Compound & Space group & Case & Method & Remark & Result \\
\hline
silver cadmium iodide & Amm2 & - & ML-HSE06 hybrid DFT & - & high-frequency dielectric constant 4.3 \\
Fe–Zr–B–P amorphous alloy (88 at.% Fe, 3 at.% Zr, 5 at.% B and 4 at.% P) & - & - & ML-r2SCAN meta-GGA & a learned potential made the glass; the modulus is about 15% above a fully relaxed glass's & elastic modulus 143 GPa \\
HfSn & Cmcm & - & ML-r2SCAN meta-GGA & - & Drude plasma frequency 3.2 eV \\
Mg$_{5}$Ge$_{5}$Si$_{2}$ & C2/m & - & ML-r2SCAN meta-GGA & - & predicted E$_{g}$ 0.0 eV \\
Na$_{2}$PrIO$_{6}$ & P2$_{1}$/c & 300 K & ML-r2SCAN meta-GGA & - & lattice thermal conductivity κ$_{pure}$ of isotopically pure material 2.1 W m-1 K-1 \\
indium antimonide & P6$_{3}$mc & (10$\bar{1}$3)-oriented surface, from the bulk band edges & ML-HSE06 hybrid DFT & - & VBM depth below vacuum 4.7 eV \\
Cd0.8125Mg0.1875S0.9375Te0.0625/GaAs0.8125P0.1875 on Ge(110) & - & - & ML-HSE06 + spin-orbit coupling & this method failed a lab check & CBO (GaAs$_{0.8125}$P$_{0.1875}$ − Cd$_{0.8125}$Mg$_{0.1875}$S$_{0.9375}$Te$_{0.0625}$) 0.4 eV \\
CsCaYBr6 & P-31c & - & ML-r2SCAN+rVV10 & - & effective mass of a hole (m*$_{h}$) 6 m0 \\
ScNbCo$_{2}$Sb$_{2}$ & Pmn2$_{1}$ & (103)-oriented surface & ML-r2SCAN meta-GGA & - & VBM depth below vacuum 4.0 eV \\
silver chromium disulfide & R3m & neutral S-site vacancy ($\mathrm{V_{S}}$), μ_S at the S-rich limit & ML-r2SCAN meta-GGA & - & ΔE$_{f}$ 2.4 eV \\
rhombohedral MoS$_{2}$ (0001)/hexagonal Dy (0001) junction & - & - & ML-r2SCAN+rVV10 & this method failed a lab check & work per unit area to separate the interface into two free surfaces 1.9 J m⁻² \\
CsNi$_{2}$Se$_{3}$ & P$\bar{3}$m1 & (10$\bar{1}$0)-oriented surface & ML-r2SCAN+rVV10 & - & VBM depth below vacuum 3.8 eV \\